Estimated by a model fitted to DFT

Substitutional K on the Ir sublattice diffusing with a Ir vacancy in Ir [Fm-3m] (fcc) was studied in ML-estimated r2SCAN, where its migration barrier equals 2.68 eV. Cu migration by the interstitial mechanism in BN [F-43m] (zinc-blende, charge 0) was studied in ML-HSE06, where its energy barrier for diffusion (excluding formation) equals 0.57 eV. Within ML-predicted HSE06, Sr interstitial in the +2 charge state in SiC (3C) is found to have a hopping barrier for long-range diffusion of 2.33 eV. Interstitial Ta in charge state +5 in Al2O3 (θ-phase) was studied in ML-estimated r2SCAN, where its long-range migration barrier equals 2.32 eV. Pd in interstitial configuration in charge state +2 in cuprite Cu2O was studied in ML-predicted r2SCAN, where its migration energy equals 0.81 eV. Migration of interstitial bromine in La2O3 [P-3m1] (hexagonal, charge +1) was studied in surrogate r2SCAN, where its migration enthalpy equals 0.96 eV. Within estimated r2SCAN, interstitial Sn diffusion in GaSb [F-43m] (zinc-blende, charge -2) is found to have a rate-limiting migration barrier of 1.12 eV. Within ML-HSE06, vacancy-assisted Li on Ga sites (with V_Ga) in the -5 charge state in GaAs [F-43m] (zinc-blende) is found to have a migration barrier of 1.84 eV. Si interstitial in charge state 0 in BAs [F-43m] (zinc-blende) was studied in ML-estimated r2SCAN, where its hopping barrier for long-range diffusion equals 1.28 eV. Si_i^+4 in rhombohedral LaAlO3 was studied in surrogate HSE06, where its migration energy equals 2.24 eV. Y hopping via vacancies in ZnS [F-43m] (zinc-blende, on Zn's site, paired with a vacancy of Zn, charge -1) was studied in ML-r2SCAN, where its migration barrier equals 1.63 eV. Within estimated HSE06, interstitial Te atoms, q = +1 in Ge (diamond-cubic) is found to have a migration energy of 1.44 eV. Within ML-HSE06, Se atom at an interstitial site [+4] in TiO2 (rutile) is found to have a rate-limiting migration barrier of 1.47 eV. Within ML-estimated r2SCAN, vacancy-mediated Cl_N (V_N partner) in the +3 charge state in orthorhombic Si2N2O is found to have a long-range migration barrier of 4.33 eV. Within estimated HSE06, diffusing S interstitials in the 0 charge state in SnO2 [P42/mnm] (rutile) is found to have a migration enthalpy of 0.75 eV. Within surrogate HSE06, interstitially diffusing W in the +3 charge state in bulk 2H-MoS2 is found to have a migration barrier of 1.59 eV.